Estimates, from a fitted model

AuNiPdTi — ML-estimated θ_D: 380 K
V0.53Mn0.47O2 (P4_2/mnm) — ML-estimated thermionic work function: 5.25 eV
Ba2ScS0.03Sb0.97O6 — ML-estimated band gap: 4.5 eV
SrBe2Sb2 — ML-estimated high-frequency dielectric constant: 11.0
SmCrSb3 — ML-estimated thermal conductivity: 8.2 W/(m K)
Rb0.8Cs0.2I — ML-estimated band gap: 5.6 eV
Al0.8Ni6.3Pd0.02W0.88 — ML-estimated Young's modulus: 250 GPa
Sr0.765Ba0.085Ir4Mg12 — ML-estimated θ_D: 300 K
Rb7S10 — ML-estimated band gap: 1.8 eV
LiMgSe — ML-estimated θ_D: 360 K
Sr6Nb2Fe2Ag6O17 — ML-estimated θ_D: 310 K
N2Sr3 — ML-estimated band gap: 0.77 eV
InGaSe3 — ML-estimated high-frequency dielectric constant: 6.3
YSbPt0.99S0.01 — ML-estimated band gap: 0.36 eV
Ge0.1Pb0.9 — ML-estimated bulk modulus: 37.8 GPa
LiB2 — ML-estimated bulk modulus: 113 GPa